Estimates for ideal, clean interfaces

| crystal | method | remark | work of separation [J/m²] |
|---|---|---|---|
| film of Td-TaIrTe4(001) on α-Al(100) | ML-estimated r2SCAN+rVV10 | - | 0.47 |
| P4/mcc TaTe4(110) on I41/amd HfSiO4(101) | ML-estimated r2SCAN+rVV10 | this method failed a lab check: work of separation | 0.53 |
| Cd(0001)/WSi2(001) (molybdenum disilicide structure) | ML-estimated r2SCAN+rVV10 | this method has passed no lab check, and failed one on pairs that react | 1.58 |
| Fd-3m ZrMo2(111) on Pm-3m TiIr3(110) | ML-estimated r2SCAN+rVV10 | - | 5.78 |